Please note that all values here are machine-learned estimates of the indicated method's results, not actual calculations or measurements. Some random noise has been added.

System: substitutional F directly beside In occupying one Si site in Si (Fd-3m); functional: ML-predicted HSE06; neutral-state binding energy: 1.93 eV.
For one H atom in an interstitial position directly beside substitutional Au on the Si site in SiGe, ordered as zinc blende (the real alloy is random), we find the ML-predicted HSE06 defect binding energy (pair and separate parts all uncharged, positive means bound) to be 1.3 eV.
Method: ML-predicted r2SCAN; property: dopant segregation energy (positive if the dopant prefers the semiconductor interior to every interface site); structure: the Ta_i defect at the plane of contact between Ca2In and Ge(110) (remark: an idealized interface); value: about -1.8 eV.
For a system consisting of Li(110) deposited over S at an areal density of 3.1 nm^-2 on ζ-Fe2N-type Mo2C(111) (remark: not checked against measurements), the ML-predicted r2SCAN interfacial work of separation (both surfaces relaxed, impurity retained by the one that binds it more strongly) is about 2.1 J/m².
